Predictions of a model fitted to DFT (not first-principles results):

Q: What does ML-r2SCAN+rVV10 shifted to the HSE06 gap give for ZrO(CO3) (zirconyl carbonate) (Pbca, orthorhombic)?
A: The zero-frequency electronic refractive index is 1.85.

Task: estimate the ML-r2SCAN+rVV10 shifted to the HSE06 gap result for Rb3Ac2UTe6 (C2/m, monoclinic).
Answer: zero-frequency electronic refractive index 2.32

Task: estimate the ML-r2SCAN shifted to the HSE06 gap result for ZrMgPN (R-3m, rhombohedral).
Answer: zero-frequency electronic refractive index 3.17

Task: estimate the ML-r2SCAN+rVV10 shifted to the HSE06 gap result for Rb2LaTmP2Au2 (P-1).
Answer: zero-frequency electronic refractive index 3.08

Q: What does ML-r2SCAN+rVV10 shifted to the HSE06 gap give for Rb5BrCl2F2 (C2/m)?
A: The zero-frequency electronic refractive index is 1.529.

Task: estimate the ML-r2SCAN shifted to the HSE06 gap with spin–orbit coupling result for Na2PbI4 (Cmmm, orthorhombic).
Answer: zero-frequency electronic refractive index 2.14

Q: What does ML-r2SCAN+rVV10 shifted to the HSE06 gap give for SrZn8H20N2Cl2F2 (Cc, monoclinic)?
A: The zero-frequency electronic refractive index is 1.74.

Task: estimate the ML-r2SCAN shifted to the HSE06 gap result for Ra3In2O6 (I4/mmm).
Answer: zero-frequency electronic refractive index 2.02